These calculated values have been blurred a little, so none is exact

At the approximate HSE06 level, Y replacing a Hf atom beside substitutional Sc on the Hf sublattice in monoclinic HfO2 (remark: the host may rearrange around Sc_Hf–Y_Hf(+1); the host may rearrange around Sc_Hf(+1)) shows a fixed-charge binding energy (q = +1) of 1.54 eV.